Machine-learning estimates, not calculations

- HfZrO4 (space group Pc), Ga on Hf's site next to P on Hf's site, an ordered alloy: surrogate DFT-HSE06 (remark: shallow levels aren't counted) transition level below conduction band (+2/+1) 4.99 eV
- cubic diamond (carbon), substitutional H next to substitutional Ge: ML-predicted DFT-HSE06 (remark: shallow levels aren't counted) transition level below conduction band (0/-1) 4.64 eV
- aluminum nitride, Mn interstitial next to a Si dopant on an Al site: ML-predicted DFT-HSE06 (remark: shallow levels aren't counted) transition level below conduction band (+3/+2) 4.24 eV
- hexagonal lanthanum(III) oxide, S dopant on an O site next to a Ge dopant on a La site: ML-DFT-HSE06 (remark: shallow levels aren't counted) transition level below conduction band (+5/+3) 3.74 eV